Estimates, from a fitted model

ML-estimated mean atomic volume [Å³]
SrTi₃P₂PtO₁₄ | 12.36
SmMgPd2 | 19.65
Ag₅CaNi₄F₁₅ | 12.64
NaGd₀.₈Al₀.₁₈Eu₀.₀₀₁₂Er₀.₀₁₈₈F₄ | 13.09
EuMg₂O₂ (P-3m1) | 14.99
LiZnFe₂P₃O₁₂ | 11.36
P10OF7 | 17.99
Ti₃Re₂Al₃ | 15.47